glassy aluminum silicon yttrium oxide (Al0.43Si0.43Y0.14O1.715)
functional: ML-r2SCAN
remark: a learned potential made the glass
formation energy: -3.13 eV per atom

ordered Cs0.5Rb0.5PbI0.5Cl2.5 (C2)
functional: ML-HSE06
estimated band gap Eg: 3.06 eV

ZrSeS (P42nm), O on Se's site, in the growth that favours it most
functional: ML-r²SCAN+rVV10 with HSE06 band edges
remark: further charges may be stable
defect formation energy at mid-gap: 0.74 eV

(In,Gd)Ox-inserted amorphous SiO2/HfO2 (inserted cations: 75% In, 25% Gd)
functional: ML-r2SCAN
remark: a learned potential made the glass; this method failed a lab check; the HfO2 is largely crystalline
threshold voltage shift: -0.222 V

indium oxide (In2O3) (Ia-3), Zn replacing In (ZnIn), optimal growth conditions for forming the defect
functional: ML-r²SCAN with HSE06 band edges
remark: further charges may be stable
defect formation energy at mid-gap: 1.87 eV

crystalline ScMoC2/amorphous HfO2 stack
functional: ML-r2SCAN
remark: a learned potential made the glass; this method failed a lab check
effective work function (EWF): 4.18 eV

glassy Hf-doped SiO2 (4 cation % Hf)
functional: ML-r2SCAN
remark: a learned potential made the glass
total dielectric constant (electronic + ionic): 4.01

film of tetragonal WO3 (001) on rhombohedral Bi2GeTe4 (0001)
functional: ML-r²SCAN+rVV10 with HSE06 band edges
valence band step from Bi2GeTe4 to WO3: -2.33 eV

amorphous Ge0.6B0.4N1.2 on Ga2AsSb
functional: ML-r²SCAN with hybrid band edges
remark: a learned potential made the glass; this method failed a lab check
conduction band step from Ga2AsSb to Ge0.6B0.4N1.2: 1.63 eV

tantalum tungsten arsenide (TaWAs2) (P-6m2), (10-11) slab
functional: ML-r2SCAN
specific surface energy: 1.63 J/m²

monoclinic Y2Si2O7 (110) with a cubic RhSi (100) overlayer
functional: ML-r²SCAN+rVV10 with HSE06 band edges
remark: this method failed a lab check
electron injection barrier: 2.31 eV

CdAlAsSe (R3m)
functional: ML-HSE06
high-frequency dielectric constant: 7.19

glassy silicon phosphorus boron oxide (Si0.65P0.17B0.18O1.995)
functional: ML-r²SCAN+rVV10
remark: a learned potential made the glass
elastic modulus: 54 GPa

monoclinic La2Si2O7 (001) with a hexagonal Ti2AlC (0001) overlayer, lattice match 2
functional: ML-r²SCAN+rVV10
remark: this method failed a lab check
W_sep: 2.10 J/m²

Pt2Cu2Zn3Sn (I-42d), (110) surface
functional: ML-RPBE
energy of hydrogen adsorption with the revised Perdew–Burke–Ernzerhof (RPBE) functional: -0.10 eV

Ba3Pb3I4O8 (P-1)
functional: ML-r²SCAN+rVV10
remark: without LO-TO splitting
top zone-centre optical mode: 703 1/cm

interface of Al0.375In0.625P with In0.625Ga0.375As0.4375P0.5625, strained to InP (001)
functional: ML-HSE06+SOC
remark: this method failed a lab check
valence band step from In0.625Ga0.375As0.4375P0.5625 to In0.625Al0.375P: -0.32 eV

crystalline NbTaC2/amorphous SiO2 stack
functional: ML-r2SCAN
remark: a learned potential made the glass; this method failed a lab check
effective work function (EWF): 4.00 eV

La2SbSe(01-12) surface (R-3m)
functional: ML-r2SCAN
work function: 2.99 eV

intermetallic Y7Sc21Fe12 (Im-3m)
functional: ML-r2SCAN
ΔHf: 0.08 eV per atom

intermetallic Na3CoAg2 (Pnma)
functional: ML-r2SCAN
estimated band gap Eg: 0.00 eV

gallium iron platinum silicide (GaFe4PtSi2) (P4/mmm), (113) slab
functional: ML-r2SCAN
work function: 4.62 eV

glassy aluminum strontium boron silicon oxide (Al0.34Sr0.33B0.28Si0.05O1.36)
functional: ML-r²SCAN+rVV10
remark: a learned potential made the glass
density: 3.32 g/cc

Cu4O(SO4)2 (P-1)
functional: ML-r²SCAN+U
ΔHf: -1.12 eV per atom

sodium strontium bromide (NaSrBr3) (R-3)
functional: ML-r²SCAN+rVV10
electron band mass: 0.36 m_0

B6Se (R-3m)
functional: ML-r²SCAN+rVV10
elastic shear modulus: 150 GPa

KAg3MoIr3O13 (P-4m2)
functional: ML-r2SCAN
room-temperature resistivity: 49 micro-ohm cm

ordered Sc3Al0.5InGa1.5Fe2O12 (P1)
functional: ML-r²SCAN+U, with HSE06's ε∞
low-frequency dielectric constant: 16.9

Ca6Mg2Ti15Si5O48 (I222)
functional: ML-r2SCAN
low-frequency dielectric constant: 32.9

Sr6RhBi2O (P21/c)
functional: ML-r2SCAN
ΔHf: -1.17 eV per atom

bilayer TaOCl2
functional: ML-r²SCAN+rVV10
remark: this method failed a lab check
work of separation W_sep: 0.227 J/m²

glassy TeTaLaON (16.4 at.% Te, 13.5 at.% Ta, 6.6 at.% La, 38.1 at.% O and 25.4 at.% N)
functional: ML-r2SCAN
remark: a learned potential made the glass
formation energy: -1.77 eV per atom